Formula, Space group, System, Functional, Remark, Result
cubic antiperovskite K3OI, -, "substitutional carbon on the oxygen site, in the growth that favours it most", ML-r²SCAN+rVV10 with HSE06 band edges, further charges may be stable, formation energy with Fermi level in mid gap 4.9 eV
(20-1) Ca3Al2P4 surface, C2/c, -, ML-r²SCAN+rVV10, -, surface energy 0.9 J/m2